This document contains no calculations or measurements, only machine-learned estimates of what each named method would give. Some random noise has been added.

The bulk-to-interface transfer energy (dopant energy at the best interface site minus that in the semiconductor) for platinum at an interstitial site at the amorphous Nb0.9Ti0.1O2.45/SiGe (001) interface (remark: an idealized interface; a learned potential made the glass), according to estimated r2SCAN, is about -0.8 eV.
The estimated r2SCAN number for the interface segregation energy of a substitutional tin atom at the interface of HfGe (FeB type) on Ge (110) (remark: an idealized interface) is -0.2 eV.
Next is substitutional selenium at the plane of contact between RhSi and SiGe (110) (remark: an idealized interface), where estimated r2SCAN puts the solute segregation energy (energy with the dopant at its preferred interface site less that with it in the semiconductor) at about -2.1 eV.
[estimated r2SCAN] The bulk-to-interface transfer energy (dopant energy at the best interface site minus that in the semiconductor) for the amorphous Al2Si2O7/Ge (001) heterointerface hosting a substitutional phosphorus atom (remark: an idealized interface; a learned potential made the glass) is -1.3 eV.
Within the estimated r2SCAN approximation, the interface segregation energy (lowest-energy interface site minus semiconductor bulk site) for the sulfur-on-Ge substitution where VRh3 (relaxed from COD 1523066) meets Ge (001) (remark: an idealized interface) takes the value -2.4 eV.
System: phosphorus substituting for Si at the junction of amorphous Ga2O3 and Si (001) (remark: an idealized interface; a learned potential made the glass); functional: estimated r2SCAN; interfacial segregation energy (energy at the preferred interface site, taking the semiconductor interior as zero): about -1.0 eV.
